# Values estimated by a neural network for possibly hypothetical materials (not simulated directly)

When ScTi15C12O6 (C2/m, no. 12) is calculated with ML-r2SCAN, the formation enthalpy is -1.7 eV atom⁻¹. We ran ML-r2SCAN on Sr3LaHf2O6 (C2/m) and found that its formation enthalpy is -2.9 eV atom⁻¹.